Surrogate-model predictions (not simulated directly):

monoclinic ScAl3N4(010) [wurtzite (11-20)]/trigonal BaSb2O6(10-12) interface
functional: ML-r2SCAN+rVV10 with HSE06 band edges
barrier height for holes going from the film to the substrate: 2.27 eV